Within ML-r2SCAN+U, Ca2BeTiO6 (space group R-3) (for T = 300 K) is found to have a phonon thermal conductivity parallel to c of 2.96 W/m-K.

Within ML-r2SCAN, BeV2Zn2O8 (space group P-1) (at 300 K) is found to have a phonon thermal conductivity parallel to c of 3.7 W/m-K.

KNpS3 (space group R-3) (at 300 K) was studied in ML-r2SCAN, where its phonon thermal conductivity parallel to c equals 1.05 W/m-K.

In2HfO5 (space group P4/nbm) (at 300 K) was studied in ML-r2SCAN, where its phonon thermal conductivity parallel to c equals 2.27 W/m-K.

Mn2VGe3O11 (space group P-1) (for T = 300 K) was studied in ML-r2SCAN+U, where its phonon thermal conductivity parallel to c equals 3.24 W/m-K.

Na2Rb2ZnBi2 (space group R-3m) (for T = 300 K) was studied in ML-r2SCAN+rVV10, where its phonon thermal conductivity parallel to c equals 0.83 W/m-K.

NaCdPO4 (space group P21/c) (at 300 K) was studied in ML-r2SCAN, where its phonon thermal conductivity parallel to c equals 1.62 W/m-K.

wurtzite-stannite Cu2CdSiSe4 (for T = 300 K) was studied in ML-r2SCAN, where its phonon thermal conductivity parallel to c equals 3.03 W/m-K.